| Formula | Functional | Wad (unrelaxed) [J/m2] |
|---|---|---|
| single-layer ZrNCl supported on IrTe₂ | ML-r²SCAN+rVV10 | 0.22 |
| single-layer MoS₂ supported on In(101) | ML-r²SCAN+rVV10 | 0.46 |
| monolayer WSe2 on VS2 | ML-r²SCAN+rVV10 | 0.35 |
| single-layer Sb₂Te₃ supported on Zn(0001) | ML-r²SCAN+rVV10 | 0.49 |
| single-layer ZrS₃ supported on Ti₃C₂Cl₂ | ML-r²SCAN+rVV10 | 0.27 |
| single-layer SnS₂ supported on In(101) | ML-r²SCAN+rVV10 | 0.61 |
| single-layer PdS₂ supported on PdTe₂ | ML-r²SCAN+rVV10 | 0.30 |
| monolayer BiOI on Sn(101) | ML-r²SCAN+rVV10 | 0.27 |
| single-layer α-In₂Se₃ (tetrahedral In down) supported on NbN(100) | ML-r²SCAN+rVV10 | 1.47 |
| single-layer GeSe supported on Mo(100) | ML-r²SCAN+rVV10 | 4.95 |
| single-layer GaS supported on Ca₂N | ML-r²SCAN+rVV10 | 1.38 |
| single-layer SnS supported on Ni(100) | ML-r²SCAN+rVV10 | 2.76 |